According to ML-r2SCAN+U and HSE06, CoFeO3 in P-1 has a static ε_r of 17.1.
According to ML-HSE06, on the structure from r2SCAN, samarium metaborate in R-3c has an ion-clamped dielectric constant of 2.70.
At the ML-HSE06 on a learned potential's paths level, K migration by the interstitial mechanism in KLaSi(CN2)4 in P21212 (charge: 2, path: the easiest) shows a diffusion barrier of 0.60 eV.
At the ML-r2SCAN+rVV10 level, BeIrSbTe2 in Pca21 shows a modulus of rigidity of 69 GPa.